Properties predicted by machine learning for real and hypothetical materials (not simulated directly)

When amorphous Si92Al8 oxynitride with 28% N is calculated with ML-DFT-r2SCAN (remark: a learned potential made the glass), the DC dielectric constant is 5.28.
When amorphous Ta7In6S87 is calculated with ML-DFT-r2SCAN (remark: a learned potential made the glass), the DC dielectric constant is 7.5.